These notes report only estimates from a machine-learned model of what the named methods would give, not calculations or measurements. Some random noise has been added.

Next is Pb(111) in contact with ruthenium diboride-type RuB2(110) across an interface containing an amount of F equivalent to 0.90 ML (remark: this method has passed no lab check, and failed one on pairs that react), where ML-estimated r2SCAN+rVV10 puts the relaxed film-substrate work of separation at 0.25 J/m².
As for a film of Mg(0001) on Sc2O3(110) (bixbyite structure) with Ti at 13.2 atoms per nm² at the interface (remark: not checked against measurements), the relaxed separation work (lower of the values for leaving the impurity on the film or on the substrate) with ML-estimated r2SCAN comes out at about 2.3 J/m2.
The ML-estimated r2SCAN+rVV10 number for the relaxed separation work (lower of the values for leaving the impurity on the film or on the substrate) of Ca(111) bonded to N-ended ε-Fe2N-type Ta2N(11-21) with 0.62 ML of N in between (remark: this method has passed no lab check, and failed one on pairs that react) is 1.30 J/m2.
Modelling Na(110) in contact with C54-type TiSi2(001) across an interface containing O at a dose of 7.1e14 cm^-2 (remark: this method has passed no lab check, and failed one on pairs that react) with ML-estimated r2SCAN+rVV10, one finds that the relaxed adhesion energy (work per area to split the interface, minimized over which surface keeps the impurity) is 1.5 J/m2.
ML-estimated r2SCAN | Pd(001) deposited over 12.4 atoms/nm² of P on NbN(001) (rock salt structure) (remark: not checked against measurements) | relaxed work of separation (cost per unit area of detaching the film, with the impurity on the more favourable face) | 0.9 J/m2
